Estimates, from a fitted model

Table. ML-estimated modulus of compression [GPa].
Al2Fe2.76Co0.24Si3, 160
AgCl0.83Br0.17, 43
Ho2GaCoO6 [Pnma, orthorhombic], 200
ZnAu1.97Hg0.03C4N4, 18
Co0.12Cr2Mn0.88O4, 200
Cr2NiAu, 160
CsAlTePb2I12, 11
Co0.6Cu0.4, 160
Au0.42Pd0.58Te2, 56
NdRu2P2, 110
Nb0.57Mo0.43, 210
HoMn4, 90
RbInBr4, 10
Zr2FeSe, 120
Mg0.4Cu0.6Cr2O4, 180
Sm2CS, 110
Mn2.43Fe0.47Ca0.108Sr0.012Al1.98Si3O12, 180
Sr0.3Mg0.7YbSi4N7, 180
FeNb4O8, 190
Mg3As2O8, 80
SiAg2S3, 54
Si2C, 170
Gd3Al, 47
VZn7, 100
FeV0.92Mn0.08O4 [Cmcm], 90
K3Bi2Cl9, 16
Pd5Ni6, 180
NaP(SiH3)2, 13
Al2Nb3C [P4132, cubic], 200
CuCs, 8
Ru0.71Co0.29O2, 230
Sr2CrS5, 44